Estimated by a model fitted to DFT

At the ML-predicted HSE06 hybrid DFT level, the F_i–Ni_i center in baddeleyite-type HfO2 (remark: shallow levels aren't counted) shows a (+/2+) thermodynamic transition level below the conduction band edge of 4.46 eV.
According to surrogate HSE06 hybrid DFT, C on O's site next to Ti on Al's site in θ-Al2O3 in C2/m (remark: shallow levels aren't counted) has a (4+/5+) thermodynamic transition level above the valence band edge of 0.67 eV.
According to ML-estimated HSE06 hybrid DFT, the Ag_C–Mg_Si center in 4H-SiC in P63mc, hexagonal has an association energy (positive if bound) for (Ag_C–Mg_Si)^{•} formed from Ag_C^{•} + Mg_Si^{×} of 3 eV.
At the estimated HSE06 hybrid DFT level, the Ga_Zr–Zn_Zr center in monoclinic ZrO2 (remark: shallow levels aren't counted) shows a (3-/-) thermodynamic transition level above the valence band edge of 1.71 eV.